compound	space group	theory	result
Na2Pt3	I-4m2	ML-r2SCAN	direction-averaged coefficient of linear thermal expansion (CLTE) at 300 K 15.5 ppm/°C
CaMgS4Si	Pnma	ML-r2SCAN+rVV10, quasi-harmonic to first order	r²SCAN orientation-averaged coefficient of linear thermal expansion at 300 K 10.6 ppm/°C